| crystal | symmetry | functional | result |
|---|---|---|---|
| Ta2CuGe | P2_1/m | ML-r2SCAN | plasma frequency ωp 4.01 eV |
| Ti3MnRu2 | Immm | ML-r2SCAN | plasma frequency ωp 4.06 eV |
| Ce6Y4Si2Ge3N5 | P2_1/m | ML-r2SCAN | ħω_p (r²SCAN) 1.22 eV |
| Rb3Mn6Fe8Co2Sn | P-3m1 | ML-r2SCAN, from the Fermi surface | mean plasma energy ħω_p 2.42 eV |
| La4Zn5Mo6Rh5 | C2/c | ML-r2SCAN | plasma frequency ωp 2.04 eV |
| Y5Au2Pd2 | Cmce | ML-r2SCAN | plasma frequency ωp 2.26 eV |
| La2YIn9 | P4/mmm | ML-r2SCAN | plasma frequency ωp 5.38 eV |
| Cu5InTe4 | Cm | ML-r2SCAN+rVV10 | plasma frequency ωp 1.73 eV |
| Mg3Rh5B2 | P4/mbm | ML-r2SCAN | plasma frequency ωp 4.74 eV |
| Sr2W2Ga2B | C2/m | ML-r2SCAN | plasma frequency ωp 2.91 eV |
| NdRhGe3 | I4mm | ML-r2SCAN | plasma frequency ωp 4.08 eV |
| YNi4Zn2Ga | R-3m | ML-r2SCAN | plasma frequency ωp 4.85 eV |
| V3NiGa4 | Pmn2_1 | ML-r2SCAN | plasma frequency ωp 1.55 eV |
| MgCuP12Au4 | C2/m | ML-r2SCAN | plasma frequency ωp 2.17 eV |
| CaCoSi3 | I4mm | ML-r2SCAN | plasma frequency ωp 4.26 eV |
| CuYGa2 | P4/mmm | ML-r2SCAN | plasma frequency ωp 6.08 eV |